About these data: all values are estimated by a machine-learned model of the named method and are neither calculated nor measured. Some random noise has been added.

Applied to the W_i defect and one Nb atom in an interstitial position side by side in cuprite Cu2O (remark: all defects neutral), ML-HSE06 gives the pair binding energy as 1.90 eV.
We report the ML-HSE06 binding energy (neutral pair relative to its separate neutral parts, positive if bound) for zinc-blende GaP containing the F_P substitutional defect and interstitial Co as nearest neighbours as 1.64 eV.
Entry for CdTe (F-43m) containing As on the Te sublattice and Cu at an interstitial site as nearest neighbours: ML-HSE06 neutral binding energy (referenced to the two isolated neutral defects, positive if pairing is favoured) = about 1.3 eV.
In this work, the pair dissociation energy (energy needed to split the neutral pair into isolated neutral defects) for a single F atom replacing As immediately neighbouring one N atom in an interstitial position in AlAs (F-43m) at the ML-HSE06 level is 3.69 eV.
According to ML-HSE06, the binding energy (drop in energy from two distant neutral defects to one neutral pair) for Cd substituting for Zn as a nearest neighbour of the P_Te substitutional defect in ZnTe (F-43m) equals about 1.0 eV.
Based on ML-HSE06, the defect binding energy (pair and separate parts all uncharged, positive means bound) for a pair of adjacent defects in ZrO2 (P21/c) comprising an extra Nb atom between lattice sites and substitutional Se on the O site is estimated at 0.3 eV.
Q: What is the ML-HSE06 binding energy (neutral pair relative to its separate neutral parts, positive if bound) for C substituting for O paired with Na on the Be sublattice at nearest-neighbour distance in wurtzite BeO? A: 1.5 eV.
